# Properties predicted by machine learning (not calculations)

Task: estimate the ML-r2SCAN and r2SCAN+rVV10 result for FrAuBr4 (C2/c).
Answer: static dielectric constant κ 5.91

Task: estimate the ML-r²SCAN result for Ba(IO3)2·H2O (No. 15).
Answer: static dielectric constant κ 9.0

Task: estimate the ML-r²SCAN result for FeCe2O5 (No. 62).
Answer: static dielectric constant κ 28.6

Q: What does ML-r²SCAN give for Lu4N2Se3 (No. 12)?
A: The static dielectric constant κ is 15.2.

Task: estimate the ML-r2SCAN+U, with HSE06's ε∞ result for NiSrRa2O4 (No. 129).
Answer: static dielectric constant κ 26.3

Q: What does ML-r2SCAN+U and HSE06 give for NiSi2O5 (No. 60)?
A: The static dielectric constant κ is 5.33.

Task: estimate the ML-r2SCAN+U and HSE06 result for Ti6Sr2O13 (No. 12).
Answer: static dielectric constant κ 40.7

Task: estimate the ML-r²SCAN result for Nb2HgO6 (No. 6).
Answer: static dielectric constant κ 75

Q: What does ML-r2SCANh give for Al3Be2Si6Sb6As (No. 40)?
A: The static dielectric constant κ is 11.4.

Q: What does ML-r²SCAN give for Hf3YLi6SbO13 (No. 7)?
A: The static dielectric constant κ is 19.2.

Task: estimate the ML-r2SCAN+U and HSE06 result for MoCoGdCaO6 (No. 7).
Answer: static dielectric constant κ 22.8

Q: What does ML-r²SCAN give for Rb3RuH7 (Fmm2)?
A: The static dielectric constant κ is 7.7.

Task: estimate the ML-r²SCAN result for MoNa5O4N (No. 36).
Answer: static dielectric constant κ 7.3

Task: estimate the ML-r2SCANh result for AgYO2 (No. 166).
Answer: static dielectric constant κ 9.8

Q: What does ML-r2SCAN and HSE06 give for manganese thiochromite (No. 227)?
A: The static dielectric constant κ is 10.1.

Task: estimate the ML-r²SCAN result for NbBaF6 (No. 229).
Answer: static dielectric constant κ 6.6

Q: What does ML-HSE give for CdBaP4O12 (No. 14)?
A: The static dielectric constant κ is 6.9.

Task: estimate the ML-r2SCAN+U and HSE06 result for Mo3V5Mg3O14 (No. 161).
Answer: static dielectric constant κ 12.2

Q: What does ML-r²SCAN give for ordered Ba0.5Sr0.5CuTeF (No. 166)?
A: The static dielectric constant κ is 12.4.

Q: What does ML-r²SCAN give for sodium thioarsenate (No. 31)?
A: The static dielectric constant κ is 6.8.

Task: estimate the ML-r²SCAN result for MgLiSi3As5 (No. 33).
Answer: static dielectric constant κ 11.0

Task: estimate the ML-r²SCAN result for CdBa2Ge3Te2Se2S4 (No. 5).
Answer: static dielectric constant κ 12.3

Q: What does ML-r2SCAN+U and PBEsol+U give for NbCoSr2O6 (No. 74)?
A: The static dielectric constant κ is 33.9.

Q: What does ML-r2SCANh give for AgCrZrS4 (P3m1)?
A: The static dielectric constant κ is 24.2.